# Output of a DFT surrogate for materials that may not exist (not simulated directly)

| crystal | symmetry | system | theory | remark | result |
|---|---|---|---|---|---|
| Al6Ge5 | R-3c, no. 167 | substitutional gallium on the germanium site (GaGe), in the growth regime where the defect forms most readily | ML-r2SCAN with HSE06 band edges | further charges may be stable | formation energy with the Fermi level at midgap 0.23 eV |
| Cu2CdSnTe4 | I-42m | Ho on Cd's site, in the growth that favours it most | ML-r2SCAN+rVV10 with HSE06 band edges | further charges may be stable | formation energy with the Fermi level at midgap 1.46 eV |
| Be32NiTe32 | R3m | Te vacancy | an ML model of the study of a defect (r2SCAN, against HSE06's band edges) | further charges may be stable | defect formation enthalpy at mid-gap EF under the growth conditions most favourable to the defect 3.41 eV |
| BaZn3S4 | I-42m, no. 121 | zinc on the barium site (ZnBa), in the growth regime where the defect forms most readily | ML-r2SCAN+rVV10 with HSE06 band edges | further charges may be stable | formation energy with the Fermi level at midgap 1.15 eV |
| Ag10Ge3S11 | P-1, no. 2 | sulfur vacancy (VS), in the growth regime where the defect forms most readily | ML-r2SCAN with HSE06 band edges | further charges may be stable | formation energy with the Fermi level at midgap 0.79 eV |
| ScNbO3 | Cm, no. 8 | carbon interstitial defect (C_i) | an ML model of the study of a defect (r2SCAN, against HSE06's band edges) | further charges may be stable | defect formation enthalpy at mid-gap EF under the growth conditions most favourable to the defect 4.26 eV |
| tetragonal strontium magnesium tungstate | - | substitutional rubidium on the magnesium site (RbMg), in the growth regime where the defect forms most readily | ML-r2SCAN with HSE06 band edges | further charges may be stable | formation energy with the Fermi level at midgap 3.81 eV |
| HfO2 (hafnium dioxide) | Pbca, no. 61 | substitutional aluminum on the hafnium site (AlHf), in the growth regime where the defect forms most readily | ML-r2SCAN with HSE06 band edges | further charges may be stable | formation energy with the Fermi level at midgap 1.17 eV |
| Mg3N2 | Ia-3 | Pm on Mg's site, in the growth that favours it most | ML-r2SCAN with HSE06 band edges | further charges may be stable | formation energy with the Fermi level at midgap 0.76 eV |
| GaTe | P63/mmc | Sb on Te's site, in the growth that favours it most | ML-r2SCAN+rVV10 with HSE06 band edges | further charges may be stable | formation energy with the Fermi level at midgap 0.31 eV |
| KSc6Ag9Sn3S20 | C2/m, no. 12 | sulfur vacancy (VS), in the growth regime where the defect forms most readily | ML-r2SCAN+rVV10 with HSE06 band edges | further charges may be stable | formation energy with the Fermi level at midgap 1.34 eV |
| Rb2CuAuH6 | I4/mmm, no. 139 | copper self-interstitial (Cu_i), in the growth regime where the defect forms most readily | ML-r2SCAN with HSE06 band edges | further charges may be stable | formation energy with the Fermi level at midgap 1.32 eV |
| Fe2Mo3O12 | Pbcn | interstitial Al, in the growth that favours it most | ML-r2SCAN with HSE06 band edges | further charges may be stable | formation energy with the Fermi level at midgap 0.64 eV |
| TeO2 (tellurium dioxide) | P2_12_12_1, no. 19 | substitutional nitrogen on the tellurium site (NTe), in the growth regime where the defect forms most readily | ML-r2SCAN with HSE06 band edges | further charges may be stable | formation energy with the Fermi level at midgap 3.40 eV |
| ordered SnTe0.5Se0.5 | Pm, no. 6 | tellurium on the tin site (TeSn), in the growth regime where the defect forms most readily | ML-r2SCAN+rVV10 with HSE06 band edges | further charges may be stable | formation energy with the Fermi level at midgap 0.88 eV |
| Sr2CrN3 | P-1, no. 2 | substitutional germanium on the nitrogen site (GeN), in the growth regime where the defect forms most readily | ML-r2SCAN with HSE06 band edges | further charges may be stable | formation energy with the Fermi level at midgap 2.55 eV |